According to ML-r²SCAN with HSE06's shift, a-Si16As25S59 (remark: a learned potential made the glass; this method failed a lab check) has a predicted Tauc gap of 2.29 eV.

At the ML-r²SCAN with HSE06's shift level, a-(Nb2O5)0.716(Ta2O5)0.119(TiO2)0.165 (remark: a learned potential made the glass; this method failed a lab check) shows a predicted Tauc gap of 4.16 eV.

At the ML-r²SCAN with HSE06's shift level, amorphous Zr37Al24Si23Ti16 oxide (remark: a learned potential made the glass; this method failed a lab check) shows a predicted Tauc gap of 4.51 eV.

At the ML-r²SCAN with HSE06's shift level, a-In38Se62 (remark: a learned potential made the glass; this method failed a lab check) shows a predicted Tauc gap of 1.31 eV.

At the ML-r²SCAN with HSE06's shift level, a-Ge12Te29Se59 (remark: a learned potential made the glass; this method failed a lab check) shows a predicted Tauc gap of 1.06 eV.

According to ML-r²SCAN with HSE06's shift, a-(TiO2)0.87(SnO2)0.13 (remark: a learned potential made the glass; this method failed a lab check) has a predicted Tauc gap of 3.94 eV.

At the ML-r²SCAN with HSE06's shift level, amorphous Si86Ca14 oxynitride with 73% N (remark: a learned potential made the glass; this method failed a lab check) shows a predicted Tauc gap of 4.78 eV.

According to ML-r²SCAN with HSE06's shift, a-(SnO2)0.682(SiO2)0.201(In2O3)0.067(Nb2O5)0.05 (remark: a learned potential made the glass; this method failed a lab check) has a predicted Tauc gap of 3.08 eV.

At the ML-r²SCAN with HSE06's shift level, amorphous Sb70Ge6S24 (remark: a learned potential made the glass; this method failed a lab check) shows a predicted Tauc gap of 0.30 eV.

At the ML-r²SCAN with HSE06's shift level, a-Ni7Sb20Te68Se5 (remark: a learned potential made the glass; this method failed a lab check) shows a predicted Tauc gap of 0.60 eV.

According to ML-r²SCAN with HSE06's shift, a-(HfO2)0.42(SnO2)0.37(ZnO)0.21 (remark: a learned potential made the glass; this method failed a lab check) has a predicted Tauc gap of 3.57 eV.

At the ML-r²SCAN with HSE06's shift level, a-(Ta2O5)0.354(ZrO2)0.425(Bi2O3)0.189(Ga2O3)0.031 (remark: a learned potential made the glass; this method failed a lab check) shows a predicted Tauc gap of 4.29 eV.

At the ML-r²SCAN with HSE06's shift level, a-Ge7Te26Se67 (remark: a learned potential made the glass; this method failed a lab check) shows a predicted Tauc gap of 1.02 eV.

According to ML-r²SCAN with HSE06's shift, amorphous Ge85Hf15 oxide (remark: a learned potential made the glass; this method failed a lab check) has a predicted Tauc gap of 4.89 eV.

At the ML-r²SCAN with HSE06's shift level, amorphous Zn75Co25 oxynitride with 90% N (remark: a learned potential made the glass; this method failed a lab check) shows a predicted Tauc gap of 2.10 eV.

At the ML-r²SCAN with HSE06's shift level, amorphous Al58Bi27Hf15 oxide (remark: a learned potential made the glass; this method failed a lab check) shows a predicted Tauc gap of 4.06 eV.

According to ML-r²SCAN with HSE06's shift, amorphous Ta35Ti27Nb27Zr11 oxide (remark: a learned potential made the glass; this method failed a lab check) has a predicted Tauc gap of 4.25 eV.

At the ML-r²SCAN with HSE06's shift level, a-Ge55As16Sb10Se19 (remark: a learned potential made the glass; this method failed a lab check) shows a predicted Tauc gap of 0.40 eV.

According to ML-r²SCAN with HSE06's shift, a-(Lu2O3)0.87(La2O3)0.13 (remark: a learned potential made the glass; this method failed a lab check) has a predicted Tauc gap of 5.05 eV.

According to ML-r²SCAN with HSE06's shift, a-Ge54Sb14Se32 (remark: a learned potential made the glass; this method failed a lab check) has a predicted Tauc gap of 0.45 eV.

According to ML-r²SCAN with HSE06's shift, a-Zr0.5Si0.29Lu0.21O0.948N0.632 (remark: a learned potential made the glass; this method failed a lab check) has a predicted Tauc gap of 3.58 eV.

According to ML-r²SCAN with HSE06's shift, a-Ga31Si14Te55 (remark: a learned potential made the glass; this method failed a lab check) has a predicted Tauc gap of 1.09 eV.

According to ML-r²SCAN with HSE06's shift, a-Ga33Se67 (remark: a learned potential made the glass; this method failed a lab check) has a predicted Tauc gap of 1.59 eV.

According to ML-r²SCAN with HSE06's shift, amorphous Sc69Hf31 oxynitride with 26% N (remark: a learned potential made the glass; this method failed a lab check) has a predicted Tauc gap of 3.73 eV.